Formula; Space group; Method; Formation energy [eV/atom]
ordered ZnGeAs1.5P0.5; C2; ML-DFT (r2SCAN); -0.23
LiCa2Mg2Ga5N8; P2/m; ML-DFT (r2SCAN); -0.79
ordered Sr3.5Ca3.5SnN6; P-1; ML-DFT (r2SCAN); -0.82
Li5TaO5; C2/m; ML-hybrid DFT (HSE06); -2.40
Ta35WN18; Cm; ML-DFT (r2SCAN); -0.98
ordered ScIn0.25Al0.75; Pmma; ML-DFT (r2SCAN); -0.47
Ca2NiAsN; P4/mmm; ML-DFT (r2SCAN); -0.89
Ho3InAs2Te2; P3m1; ML-DFT (r2SCAN); -1.45
AsVO4; C2/m; ML-DFT (r2SCAN); -1.93
ordered Rb0.25Li1.75CaICl3; Immm; ML-r2SCAN+rVV10; -2.23
Hf3O; Pm-3n; ML-DFT (r2SCAN); -1.29
Zr5Sc3ZnN9; P1; ML-DFT (r2SCAN); -1.85